Output of a DFT surrogate for known or invented materials

Within ML-r2SCAN, orthorhombic Ca2Sc4Be4B8Pt3 in Fmmm is found to have a fraction of daylight transmitted by a 10-nm-thick film of 33.5 %.